* Mg3Mn6V2BO15 (Amm2, No. 38): ML-r2SCAN+U hole mass 7.0 m_e